Zr5AgSn3 in P63/mcm, no. 193
functional: ML-DFT (r2SCAN)
bare plasma frequency ωpl: 2.7 eV

CrNb4Se8 in P63/mmc, no. 194
functional: ML-r²SCAN+rVV10
bare plasma frequency ωpl: 1.3 eV

LiCu2Si in Fm-3m, no. 225
functional: ML-DFT (r2SCAN)
bare plasma frequency ωpl: 7.9 eV

CoIrGa2 in Fm-3m, no. 225
functional: ML-DFT (r2SCAN)
bare plasma frequency ωpl: 4.8 eV

LaNdSi4Ni14Sn in Pmn21, no. 31
functional: ML-DFT (r2SCAN)
bare plasma frequency ωpl: 2.3 eV

La4Co3Ge8IrRu4 in I-4m2
functional: ML-DFT (r2SCAN)
bare plasma frequency ωpl: 2.6 eV

Ni5Mg in P4/mmm, no. 123
functional: ML-DFT (r2SCAN)
bare plasma frequency ωpl: 5.3 eV

Hf20Si2Sn6Ge3N9 in P63/mmc, no. 194
functional: ML-DFT (r2SCAN)
bare plasma frequency ωpl: 3.2 eV